ML-r2SCAN predicts that amorphous Al63Si37 oxynitride with 22% N (remark: a learned potential made the glass) has a predicted gap with tail states of 3.51 eV.
ML-r2SCAN predicts that (Sc2O3)0.25(SrO)0.425(TeO2)0.325 glass (remark: a learned potential made the glass) has a predicted gap with tail states of 3.19 eV.
ML-r2SCAN+D3 gives Ga13Ge12Sb5Se70 glass (remark: a learned potential made the glass) a predicted gap without tail states of 1.53 eV.
ML-HSE06 predicts that (SiO2)0.453(SrO)0.384(Y2O3)0.163 glass (remark: a learned potential made the glass) has a predicted gap with tail states of 5.30 eV.
ML-r2SCAN+D3 gives Ge12Si10Se78 glass (remark: a learned potential made the glass) a predicted gap without tail states of 1.83 eV.
ML-r2SCAN gives Si0.43Y0.3Ti0.27O1.637N0.142 glass (remark: a learned potential made the glass) a predicted gap with tail states of 2.84 eV.
ML-HSE06 predicts that amorphous Mg82Si18 oxynitride with 12% N (remark: a learned potential made the glass) has a predicted gap with tail states of 3.83 eV.
ML-r2SCAN predicts that La0.56Si0.36Al0.08O1.004N0.451 glass (remark: a learned potential made the glass) has a predicted gap with tail states of 3.05 eV.
ML-HSE06 predicts that Ge14Sb18Se68 glass (remark: a learned potential made the glass) has a predicted gap without tail states of 2.06 eV.
ML-HSE06 predicts that Ge44Sb10Te46 glass (remark: a learned potential made the glass) has a predicted gap without tail states of 1.21 eV.
ML-r2SCAN gives Si0.76Sr0.24O1.581N0.119 glass (remark: a learned potential made the glass) a predicted gap with tail states of 3.81 eV.
ML-HSE06 gives non-crystalline Si-Ta-Sc-O (cation ratio Si:Ta:Sc = 63:27:10) (remark: a learned potential made the glass) a predicted gap with tail states of 5.18 eV.
ML-r2SCAN+D3 gives Ge13Te61Se5S21 glass (remark: a learned potential made the glass) a predicted gap without tail states of 1.11 eV.
ML-HSE06 gives Ga7Ge50Se41S2 glass (remark: a learned potential made the glass) a predicted gap without tail states of 1.71 eV.
ML-HSE06 predicts that Si0.56Mg0.35Ta0.09O1.09N0.403 glass (remark: a learned potential made the glass) has a predicted gap with tail states of 4.16 eV.
ML-r2SCAN gives (Al2O3)0.399(TiO2)0.434(SiO2)0.168 glass (remark: a learned potential made the glass) a predicted gap with tail states of 3.11 eV.
ML-HSE06 gives (SiO2)0.889(La2O3)0.083(Y2O3)0.028 glass (remark: a learned potential made the glass) a predicted gap with tail states of 5.88 eV.
ML-HSE06 predicts that amorphous Ge30Sb4S66 (remark: a learned potential made the glass) has a predicted gap without tail states of 2.99 eV.
ML-r2SCAN+D3 predicts that amorphous Ge50As21S29 (remark: a learned potential made the glass) has a predicted gap without tail states of 1.32 eV.
ML-r2SCAN predicts that amorphous Ti52Si27Sc21 oxide (remark: a learned potential made the glass) has a predicted gap with tail states of 3.05 eV.
ML-r2SCAN gives (Al2O3)0.739(SrO)0.261 glass (remark: a learned potential made the glass) a predicted gap with tail states of 4.03 eV.
ML-HSE06 predicts that amorphous As77Ta23 oxynitride with 29% N (remark: a learned potential made the glass) has a predicted gap with tail states of 3.08 eV.
ML-r2SCAN predicts that (Al2O3)0.709(MgO)0.205(SiO2)0.085 glass (remark: a learned potential made the glass) has a predicted gap with tail states of 4.02 eV.
ML-HSE06 gives amorphous Al48Si33La19 oxide (remark: a learned potential made the glass) a predicted gap with tail states of 5.56 eV.